Estimates, from a fitted model

compound | ML-estimated energy gap [eV]
GeSe4Zn2, 2.11
Cs2NiGe2.76Sn0.24Se8 (Fd-3m), 1.42
ZnAgPS0.52O3.48, 3.57
KP2S10Sb3, 2.22
La3S6Sb, 2.11
Bi0.17Sb1.83Se3, 1.03
Ba0.95Cd0.05Ag2SnSe3S, 1.52
BiH3, 2.29
InHMo0.5S0.5O5, 3.72
Na2HgH4Se2O2, 2.35
CuC0.5Mo0.5SNI0.04, 2.79
Ba2Y7Ag9Te9S8, 1.66
Cs2F3I3Te2, 1.88
Rb0.8In3.2Zr3Te16, 0.69
GeS0.85Se0.15, 1.48
Rb0.05K0.95Cl, 8.32
Rb2MoI6, 1.03
AgBr2IRb2, 3.35
Cs5AsV4S12, 1.28
Cd0.04Ca0.96MnP2O8, 2.07
KSn0.96Ge0.04Sb, 0.54
BaO8V2Zn2 (R-3), 3.15
NaBr3(SeO3)2, 3.26
S6SiZn4 (Cc), 3.59
Ag3K2LaTe4, 1.49
Ga0.8B0.2N, 3.86
CsY0.96Te3Ho0.04O8, 3.44
NiO2 (I4/m), 0.95
Cd0.9Mn0.1Al2Se4, 2.97
CuGdSe3Zn, 1.77
Ba0.5Ca0.5RuO3, 0.28
Ca2MgN2, 2.44